| Formula | Space group | System | Method | Remark | Result |
|---|---|---|---|---|---|
| O2Rh4SnAs3 | P-4m2 | - | ML-r²SCAN | - | Drude plasma frequency 3.25 eV |
| amorphous 77.5ZrO$_{2}$-17.8SiO$_{2}$-4.7La$_{2}$O$_{3}$ (mol%) | - | - | ML-r2SCAN+rVV10 | a learned potential made the glass | material density 5.09 g/cm³ |
| CaSr$_{3}$Ni$_{8}$ | Imma, no. 74 | - | ML-r²SCAN | - | E$_{f}$ 0.01 eV atom⁻¹ |
| Ga$_{21}$GeC$_{2}$ | C2/m, no. 12 | - | ML-r²SCAN | - | bulk elastic modulus 66 GPa |
| Mn2TiSe4 | Pnma | - | ML-r²SCAN | - | bulk elastic modulus 52 GPa |
| C$_{12}$H$_{11}$N$_{3}$O$_{7}$ | P$\bar{1}$, no. 2 | - | ML-r2SCAN+rVV10 | - | electron band mass 8.2 m0 |
| (20$\bar{2}$1) NaAu$_{3}$Sb$_{4}$ surface | P6$_{3}$mc, no. 186 | - | ML-r²SCAN | - | work function 4.32 eV |
| Ba3In2As4 | C2/c | - | ML-r2SCAN+rVV10 | - | hole eff. mass 0.39 m0 |
| AgGa$_{5}$S$_{8}$ | F$\bar{4}$3m, no. 216 | neutral vacant Ag site, Ag-rich | ML-r2SCAN+rVV10 | - | formation energy 0.63 eV |
| CaCrO$_{4}$(101) [I4$_{1}$/amd]/Bi$_{2}$O$_{2}$Te(103) [I4/mmm] stack | - | - | ML-r2SCAN+rVV10 with HSE06 band edges | - | band offset VBM(CaCrO$_{4}$) − VBM(Bi$_{2}$O$_{2}$Te) -3.20 eV |
| ω-Ti | - | dilute solid solution of bismuth | ML-r²SCAN | - | solution energy E$_{sol}$ (elemental solute reference) -0.35 eV |
| nickel containing dissolved hydrogen at 650 kelvin | - | - | ML-r²SCAN | - | intergranular segregation free energy -0.28 eV |
| Sr3La6HgB2F32 | C2/m | - | ML-r2SCAN+U+rVV10 | without LO-TO splitting | highest-frequency Γ mode without LO–TO splitting 911 cm-1 |
| Er(OH)Se | Iba2, no. 45 | - | ML-HSE | 4f levels left out | estimated band gap E$_{g}$ 3.01 eV |
| (100) Lu$_{3}$Sc$_{6}$Si$_{7}$ surface | P1, no. 1 | - | ML-r²SCAN | - | work function 3.81 eV |
| Ge$_{3}$N$_{4}$ | P6$_{3}$/m, no. 176 | native N interstitial | ML-HSE | further charges may be stable | (-/0) defect level above the top of the valence band 2.46 eV |
| CaTi$_{4}$Sn$_{3}$O$_{12}$ | P2$_{1}$/m, no. 11 | - | ML-r2SCAN, quasi-harmonic to first order | - | r2SCAN-calculated average linear thermal expansivity at room temperature 8.1 ppm/K |
| CsAlSeS | P21/c | (10-1) surface | an ML model of the study of adsorption in HSE06 (starting from r2SCAN's structures) | - | E$_{ads}$ of CO (HSE06) -0.03 eV |
| crystalline V$_{3}$NbC$_{4}$/amorphous HfO$_{2}$ | - | - | ML-r²SCAN | a learned potential made the glass | unrelaxed work of separation 1.29 J m⁻² |
| CaGa$_{2}$SnN$_{4}$ | I$\bar{4}$2m, no. 121 | - | ML-QSGW | - | estimated band gap E$_{g}$ 2.95 eV |
| SrGa$_{6}$Si$_{2}$ | P4/mmm, no. 123 | - | ML-HSE | - | estimated band gap E$_{g}$ 0.00 eV |
| a-SiO$_{2}$/a-HfO$_{2}$ interface with Al–Zr oxide interlayer (cation ratio 50:50) | - | - | ML-r²SCAN | a learned potential made the glass; this method failed a lab check; the HfO2 is largely crystalline | V$_{th}$ shift 0.038 V |
| LaScFeIr$_{2}$ | I$\bar{4}$m2, no. 119 | - | ML-r²SCAN | - | Drude plasma frequency 2.71 eV |
| RhIr$_{5}$Ga$_{4}$ | P4/mmm, no. 123 | - | ML-r²SCAN | - | shear modulus 90 GPa |